Machine-learning estimates, not calculations

Formula  Method  Remark  Result
film of Ba2NF(01-12) [R-3m] on zinc tin phosphide (110) [I-42d]  ML-predicted r²SCAN+rVV10  -  ideal work of separation (W_sep) 0.6 J/m^2
film of silver bromide (100) [Fm-3m] on zinc gallate (100) [Fd-3m]  ML-predicted r²SCAN+rVV10  -  ideal work of separation (W_sep) 0.9 J/m^2
film of YPt3(110) [Pm-3m] on bismuth dioxide (100) [C2/c]  ML-predicted r²SCAN+rVV10  this method failed a lab check: work of separation  ideal work of separation (W_sep) 3.2 J/m^2
film of indium monosulfide (101) [Pnnm] on 6H silicon carbide (0001)B  ML-predicted r²SCAN+rVV10  -  ideal work of separation (W_sep) 1.8 J/m^2
P6/mmm SrAg5(0001) on Pm-3m TmIn3(111)  ML-predicted r²SCAN+rVV10  -  ideal work of separation (W_sep) 1.8 J/m^2
P4/mmm PdHg(110) on P6/mmm AlB2(0001)  ML-predicted r²SCAN+rVV10  -  ideal work of separation (W_sep) 2.7 J/m^2
film of tantalum(110) [Im-3m] on Al5C3N(0001) [P63/mmc]  ML-predicted r²SCAN+rVV10  this method failed a lab check: work of separation  ideal work of separation (W_sep) 2.2 J/m^2
film of molybdenum mononitride (11-20) [P63mc] on tin niobate (100) [C2/c]  ML-predicted r²SCAN+rVV10  this method failed a lab check: work of separation  ideal work of separation (W_sep) 1.6 J/m^2
film of pentatungsten trisilicide (110) [I4/mcm] on RbTbSe2(10-11) [R-3m]  ML-predicted r²SCAN+rVV10  this method failed a lab check: work of separation  ideal work of separation (W_sep) 1.1 J/m^2
P63/mmc Ta2GaC(0001) on P6/mmm NdGa2(0001)  ML-predicted r²SCAN+rVV10  -  ideal work of separation (W_sep) 3.7 J/m^2
film of chromium(100) [Im-3m] on rubidium germanium iodide (100) [Pm-3m]  ML-predicted r²SCAN+rVV10  this method failed a lab check: work of separation  ideal work of separation (W_sep) 1.2 J/m^2
K(110) on Ni2Si(210) (Co2Si structure)  ML-predicted r²SCAN+rVV10  this method has passed no lab check, and failed one on pairs that react  separation work 1.2 J/m^2
film of V3B2(100) [P4/mbm] on YCuO2(11-22) [P63/mmc]  ML-predicted r²SCAN+rVV10  this method failed a lab check: work of separation  ideal work of separation (W_sep) 2.6 J/m^2
iridium(111) on an Al-terminated Nb2AlC(0001) substrate  ML-predicted r²SCAN+rVV10  this method has passed no lab check, and failed one on pairs that react  separation work 5.2 J/m^2
Ru(0001) on Ta2C(0001) (anti-CdI2 structure)  ML-predicted r²SCAN+rVV10  this method has passed no lab check, and failed one on pairs that react  separation work 6.1 J/m^2
Fm-3m ZrN(100) on Fm-3m K2PtCl6(100)  ML-predicted r²SCAN+rVV10  this method failed a lab check: work of separation  ideal work of separation (W_sep) 0.8 J/m^2
film of holmium monotelluride (100) [Fm-3m] on magnesium silicide (110) [Fm-3m]  ML-predicted r²SCAN+rVV10  this method failed a lab check: work of separation  ideal work of separation (W_sep) 1.2 J/m^2
P4/mmm MnPt(001) on Pm-3m ThRh3(110)  ML-predicted r²SCAN+rVV10  -  ideal work of separation (W_sep) 4.6 J/m^2
film of calcium(111) [Fm-3m] on ThNi2(10-10) [P6/mmm]  ML-predicted r²SCAN+rVV10  -  ideal work of separation (W_sep) 2.8 J/m^2
film of ErMg(100) [Pm-3m] on zirconium monogermanide (110) [Pnma]  ML-predicted r²SCAN+rVV10  -  ideal work of separation (W_sep) 2.5 J/m^2
film of Ba3SnO(110) [Pm-3m] on SrPd2(110) [Fd-3m]  ML-predicted r²SCAN+rVV10  -  ideal work of separation (W_sep) 1.5 J/m^2
film of LuPd(100) [Pm-3m] on niobium nitride (100) [Fm-3m]  ML-predicted r²SCAN+rVV10  -  ideal work of separation (W_sep) 2.7 J/m^2
P4/mmm CuAu(101) on F-43m ScNiSb(110)  ML-predicted r²SCAN+rVV10  this method failed a lab check: work of separation  ideal work of separation (W_sep) 2.5 J/m^2
Pbcn BiVO4(010) on Fm-3m SrCl2(110)  ML-predicted r²SCAN+rVV10  -  ideal work of separation (W_sep) 0.6 J/m^2